Surrogate-model predictions

[surrogate r²SCAN+rVV10] La(111)/La2SiO5(100) (remark: this method failed a lab check: a work of adhesion's change between two substrates): work of separation = 1.3 J/m²
[surrogate r²SCAN+rVV10] film of Pnma PrScO3(100) on P31c Si3N4(10-10): work of separation = 3.1 J/m²
[surrogate r²SCAN+rVV10] film of P6222 NbGe2(10-10) on Pnma NiSi(011): work of separation = 3.3 J/m²
[surrogate r²SCAN+rVV10] film of Pnma Sb2Se3(100) on Fm-3m LiF(100): work of separation = 0.2 J/m²
[surrogate r²SCAN+rVV10] film of Fm-3m Rh(100) on Fm-3m Yb(111): work of separation = 3.7 J/m²
[surrogate r²SCAN+rVV10] Pm-3n V3Ge(100) on Fm-3m Rb2S(111) (remark: this method failed a lab check: work of separation): work of separation = 0.9 J/m²
[surrogate r²SCAN+rVV10] R-3m PdCoO2(01-12) on P63/mmc Mg(10-10): work of separation = 2.5 J/m²
[surrogate r²SCAN+rVV10] film of P4/mmm PdHg(110) on Pm-3m RbAu(110) (remark: this method failed a lab check: work of separation): work of separation = 1 J/m²